Estimates for ideal, clean interfaces

Compound, Theory, Remark, Work of separation [J/m²]
Pm-3m RbCaF3(100) on Fm-3m K2S(110), ML-r2SCAN+rVV10, -, 0.6
Im-3m Nb(100) on Fd-3m LuIr2(100), ML-r2SCAN+rVV10, -, 5.2
P42/mnm RuO2(100) on P-3m1 CaI2(0001), ML-r2SCAN+rVV10, this method failed a lab check: work of separation, 0.3
R-3m PtCoO2(01-12) on Im-3m K(110), ML-r2SCAN+rVV10, -, 1.2
P-3m1 PtTe2(0001) on Pm-3n Mo3Ga(110), ML-r2SCAN+rVV10, -, 2.5
Cmcm ZrGe2(010) on Fm-3m ZrB12(111), ML-r2SCAN+rVV10, -, 4.1
Pm-3m HoRh(110) on R-3m SnSb2Te4(0001), ML-r2SCAN+rVV10, this method failed a lab check: work of separation, 1.6
Fd-3m YPt2(111) on F-43m AlP(110), ML-r2SCAN+rVV10, this method failed a lab check: work of separation, 2.1
R3m NiS(02-21) on Pm-3m NiAl(110), ML-r2SCAN+rVV10, -, 2
Fd-3m SrPd2(110) on R-3 CaSnO3(10-14), ML-r2SCAN+rVV10, this method failed a lab check: work of separation, 1.6
Fm-3m Al(110) on Pnma SrHfO3(101), ML-r2SCAN+rVV10, this method failed a lab check: work of separation, 1.6
Pmmn Cu3Al(100) on P63/mmc InSe(0001), ML-r2SCAN+rVV10, this method failed a lab check: work of separation, 0.5
Ce(001) on Ti-ended CaTiO3(010) (orthorhombic perovskite structure), ML-r2SCAN+rVV10, this method failed a lab check: a work of adhesion's change between two substrates, 2.3
Fd-3m PrPt2(100) on P-3m1 Co2AlSi2(01-11), ML-r2SCAN+rVV10, -, 3.2
C2/m NbSb2(20-1) on Fm-3m Cs2SnCl6(100), ML-r2SCAN+rVV10, this method failed a lab check: work of separation, 0.2
Pm-3m PrMg(110) on R-3m KHoS2(0001), ML-r2SCAN+rVV10, this method failed a lab check: work of separation, 0.1
P2/c MgWO4(010) on R-3m NaTlO2(10-14), ML-r2SCAN+rVV10, -, 0.7
Au(001) in contact with ZnO(11−20), ML-r2SCAN+rVV10, this method failed a lab check: a work of adhesion's change between two substrates, 1.1
Sc(0001) on WB(110) (α-MoB structure), ML-r2SCAN+rVV10, "this method has passed no lab check, and failed one on pairs that react", 4.2
Pnma Cr3C2(101) on Pm-3m YPt3(110), ML-r2SCAN+rVV10, -, 4.3
Pnma YScO3(100) on Cmc21 ZrGeTe4(010), ML-r2SCAN+rVV10, -, 0.4
Cmce Ga(001) on P42/mnm GeO2(101), ML-r2SCAN+rVV10, this method failed a lab check: work of separation, 1.3
P4/mbm Nb3B2(110) on P42/mnm SnO2(100), ML-r2SCAN+rVV10, this method failed a lab check: work of separation, 4.7
Pm-3m CuAu3(100) on P212121 BaGeO3(001), ML-r2SCAN+rVV10, this method failed a lab check: work of separation, 0.8
P3221 CaIr2P2(10-10) on Fm-3m KBr(110), ML-r2SCAN+rVV10, -, 0.6
V(110) on MoB2(10−14) (rhombohedral MoB2 structure), ML-r2SCAN+rVV10, "this method has passed no lab check, and failed one on pairs that react", 5.1
Im-3m V(110) on Pnma Ca2SiO4(100), ML-r2SCAN+rVV10, this method failed a lab check: work of separation, 1.1
Cmcm NiB(010) on C2/m CuAl(001), ML-r2SCAN+rVV10, -, 3.6
Cmcm Pd3Te2(010) on I4/mcm Hf2Ge(112), ML-r2SCAN+rVV10, -, 3.4
Im-3m W(110) on Pm-3m ScPd3(100), ML-r2SCAN+rVV10, -, 4.3
Fm-3m Co2MnGe(110) on P4/mmm FeNi(100), ML-r2SCAN+rVV10, -, 4.4
P-3m1 Mg3Sb2(10-11) on P-6m2 InSe(0001), ML-r2SCAN+rVV10, -, 0.3